According to ML-DFT (r2SCAN), Pr6Si5TeS18 (P2_1/c, No. 14) (temperature: 300 K) has an isotopically pure lattice thermal conductivity of 1.0 W/(m K).